Rough figures, taken from calculations and perturbed at random

With approximate HSE06, we obtain for the zirconium-aluminum pair (Zr_Hf–Al_Hf) in orthorhombic HfO2 (Pca21) (remark: the host may rearrange around Al_Hf–Zr_Hf(+2)) a (2+/+) defect level below the bottom of the conduction band of 5.6 eV.